Compound & Symmetry & Functional & Birefringence at long wavelengths \\
\hline
Sr₄Te₅Zn & I4/mmm & ML-r2SCAN+rVV10 shifted to the HSE06 gap & 0.0187 \\
TaSiCl3O2F2 & P3 & ML-r2SCAN+rVV10 shifted to the HSE06 gap & 0.090 \\
Br₃CaRb & Cmcm & ML-r2SCAN+rVV10 shifted to the HSE06 gap & 0.0086 \\
In₂Te₅ & C2/m & ML-r2SCAN+rVV10 shifted to the HSE06 gap & 1.01 \\
N₆Sr₃TiZr₂ & C2/m & ML-r2SCAN shifted to the HSE06 gap & 0.137 \\
Co₂LiO₆ & Cmce & ML-r2SCAN+U+rVV10 shifted to the HSE06 gap & 0.75 \\
GaHIn₂S₁₃Y₆ & P1̄ & ML-r2SCAN+rVV10 shifted to the HSE06 gap & 0.035 \\
CsErTa6Br18 & P-31c & ML-r2SCAN+rVV10 shifted to the HSE06 gap & 0.046 \\
NaAgH2Cl4 & P3 & ML-r2SCAN+rVV10 shifted to the HSE06 gap & 0.094 \\
F₇Na₂Sn & C2/c & ML-r2SCAN shifted to the HSE06 gap & 0.149 \\
Bi₃O₂₈PY₁₂ & C2/m & ML-r2SCAN shifted to the HSE06 gap & 0.074 \\
CuGa₂N₅Si₂ & C2 & ML-r2SCAN shifted to the HSE06 gap & 0.033 \\
B₂O₄Sr & R3̄c & ML-r2SCAN+rVV10 shifted to the HSE06 gap & 0.101 \\
FrSe₂Y & R3̄m & ML-r2SCAN+rVV10 shifted to the HSE06 gap & 0.066 \\
TlRbMg2O4 & C2 & ML-r2SCAN shifted to the HSE06 gap & 0.061 \\
CdCl₂O₂ & C2/m & ML-r2SCAN+rVV10 shifted to the HSE06 gap & 0.080 \\
BiCsGeTe₃ & P2₁/m & ML-r2SCAN+rVV10 shifted to the HSE06 gap & 0.65 \\
CsSbTe₃Ti & P2₁/m & ML-r2SCAN shifted to the HSE06 gap with spin–orbit coupling & 1.29 \\
TlPt(CO3)2 & C2/c & ML-r2SCAN shifted to the HSE06 gap & 0.45 \\
La₆O₁₆Rb₆SSnZr₂ & R3̄m & ML-r2SCAN+rVV10 shifted to the HSE06 gap & 0.064 \\
AgS₂Sb & R3̄ & ML-r2SCAN shifted to the HSE06 gap & 0.28 \\
BaBr₈Ce₈O₁₄Yb₇Zr₂ & P1̄ & ML-r2SCAN+U shifted to the HSE06 gap & 0.206 \\
AgMo₃O₁₂Sc₂ & P1̄ & ML-r2SCAN+U shifted to the HSE06 gap & 0.100 \\
LiBaLaF6 & P3 & ML-r2SCAN shifted to the HSE06 gap & 0.0093 \\
Bi₂Cl₉KRb₂ & P321 & ML-r2SCAN+rVV10 shifted to the HSE06 gap & 0.0046 \\
K₃S₈Y₃Zr & R3̄m & ML-r2SCAN+rVV10 shifted to the HSE06 gap & 0.157 \\
CGe & R3m & ML-r2SCAN shifted to the HSE06 gap & 0.037 \\
BrCsF₄ & Immm & ML-r2SCAN shifted to the HSE06 gap & 0.256 \\
MgMn4Pd4Nb4O24 & P1 & ML-r2SCAN+U shifted to the HSE06 gap & 0.198 \\
CuO₆Sm₃ & Cmc2₁ & ML-r2SCAN shifted to the HSE06 gap & 0.227 \\
H₁₂N₄S₁₅ & P1̄ & ML-r2SCAN+rVV10 shifted to the HSE06 gap & 0.218 \\
Cl₄PbSn & P2/m & ML-r2SCAN+rVV10 shifted to the HSE06 gap & 0.068 \\